Surrogate-model predictions

With ML-estimated HSE06, we obtain for a Si atom occupying an O lattice site complexed with a Sr atom occupying a Sn lattice site in α-SnO (remark: shallow levels aren't counted) a transition level ε(1+/0) measured from the VBM of 0.42 eV.